Output of a DFT surrogate for known or invented materials (not calculations):

(SiO2)0.742(Sc2O3)0.258 glass
functional: ML-r2SCAN
remark: a learned potential made the glass
formation energy: -3.19 eV/atom

Ca2Ti6O13 (C2/m, #12), neutral Va_O center, O-rich limit
functional: ML-r2SCAN+U
formation energy: 5.87 eV

MnPdIrO6 (P-31c, #163)
functional: ML-r2SCAN+U
estimated band gap: 0.00 eV

K4GeSe4 (P21, #4)
functional: ML-r2SCAN+rVV10, without spin-orbit coupling, over all directions
electron effective mass: 0.63 electron masses

amorphous Mg53P28Ti19 oxide
functional: ML-r2SCAN+rVV10
remark: a learned potential made the glass
Young's modulus: 98 GPa

MnRhTaO6 (P42nm)
functional: ML-r2SCAN+U
mean linear thermal expansion at 300 K: 3.9 ppm/K

La5CS4 (I4/m, #87)
functional: ML-r2SCAN
formation energy: -2.04 eV per atom

V (Im-3m), dilute Hf solute
functional: ML-r2SCAN
heat of solution from its element: 0.93 eV

CsRbMgMnFe2S6 (Cmcm, #63)
functional: ML-r2SCAN+U
electron effective mass: 8.5 electron masses

Ge26Sb3Te71 glass (at.%)
functional: an ML model of a learned potential
density: 5.40 g/cm³

MgIn2CN4 (Pc, #7), (10-1) surface
functional: ML-r2SCAN
ionization energy: 4.73 eV

smirnite (Bi2O2(TeO3)), Be_i center, growth conditions giving the lowest defect formation energy
functional: ML-r2SCAN+rVV10 with HSE06 band edges
remark: further charges may be stable
formation energy with Fermi level in mid gap: 1.10 eV

W3PoS12O48 (P-1, #2)
functional: an ML model of an optimally tuned hybrid with spin-orbit coupling
estimated band gap: 5.07 eV

CrB-type TaB
functional: ML-r2SCAN
bulk modulus: 303 GPa

amorphous Mg42Si36Ti22 oxide
functional: ML-HSE06
remark: a learned potential made the glass
estimated gap with tail states: 4.54 eV

NbMnZn2 (P4/mmm, #123)
functional: ML-r2SCAN
estimated band gap: 0.00 eV